{"formula": "ScTa₂TlO₈", "sg": "P2/c, no. 13", "xc": "ML-r2SCAN meta-GGA", "ε(0)": 23.9}
{"formula": "Sr4SnAs4", "sg": "P42/nmc", "xc": "ML-r²SCAN and r²SCAN+rVV10", "ε(0)": 16.2}
{"formula": "ZrTiIr₂Bi₂", "sg": "Pm, no. 6", "xc": "ML-r2SCAN meta-GGA", "ε(0)": 28.4}
{"formula": "GdNbO₄", "sg": "P1̄, no. 2", "xc": "ML-DFT (PBEsol)", "ε(0)": 20.6}
{"formula": "Zr₂SiGeTe₈", "sg": "P2₁/c, no. 14", "xc": "ML-r²SCAN and r²SCAN+rVV10", "ε(0)": 15.2}
{"formula": "Ba₃Ta₆Ge₄O₂₆", "sg": "P6̄2m, no. 189", "xc": "ML-r2SCAN meta-GGA", "ε(0)": 30.7}
{"formula": "K4SrSi3O9", "sg": "Ama2", "xc": "ML-r2SCAN meta-GGA", "ε(0)": 8.1}
{"formula": "Bi₂Sb₃As₃Se₁₂", "sg": "P2₁/m, no. 11", "xc": "ML-r²SCAN and r²SCAN+rVV10", "ε(0)": 61.7}
{"formula": "Ca₂AsVO₇", "sg": "Cm, no. 8", "xc": "ML-r2SCAN meta-GGA", "ε(0)": 8.8}
{"formula": "PbFe₃(AsO₄)(SO₄)(OH)₆", "sg": "R3m, no. 160", "xc": "ML-r²SCAN+U and HSE06", "ε(0)": 17.5}
{"formula": "Ce2SiRu2SeS8", "sg": "P21", "xc": "ML-r²SCAN and HSE06", "ε(0)": 16.5}
{"formula": "AcP", "sg": "Fm3̄m, no. 225", "xc": "ML-HSEsol", "ε(0)": 50.0}
{"formula": "YBiO₃", "sg": "Ibca, no. 73", "xc": "ML-PBE0", "ε(0)": 21.6}
{"formula": "CaMgCdSb₂", "sg": "P3̄m1, no. 164", "xc": "ML-r2SCAN meta-GGA", "ε(0)": 19.9}
{"formula": "ZnMnSeS", "sg": "R3m, no. 160", "xc": "ML-r2SCAN meta-GGA", "ε(0)": 8.8}
{"formula": "BaCaNH", "sg": "R3m, no. 160", "xc": "ML-r2SCAN meta-GGA", "ε(0)": 21.1}
{"formula": "ZrCrAg10B3S13", "sg": "P2", "xc": "ML-HSE06 hybrid DFT", "ε(0)": 10.5}
{"formula": "Ge₂TeSeS₂", "sg": "I4̄, no. 82", "xc": "ML-r²SCAN and r²SCAN+rVV10", "ε(0)": 8.8}
{"formula": "LaMnF₅", "sg": "C2/c, no. 15", "xc": "ML-r²SCAN+U and HSE06", "ε(0)": 9.0}
{"formula": "In10Ga2BiSe2S12", "sg": "P2/m", "xc": "ML-HSEsol", "ε(0)": 11.4}
{"formula": "BeZn₃Ga₈O₁₆", "sg": "Pbcm, no. 57", "xc": "ML-r²SCANh", "ε(0)": 11.2}
{"formula": "Zn2SeS", "sg": "P3m1", "xc": "ML-HSEsol", "ε(0)": 8.6}
{"formula": "LaAsO₃", "sg": "P2₁/m, no. 11", "xc": "ML-r2SCAN meta-GGA", "ε(0)": 23.1}
{"formula": "BaLaCuTeS₂", "sg": "Cmcm, no. 63", "xc": "ML-r²SCAN and r²SCAN+rVV10", "ε(0)": 13.3}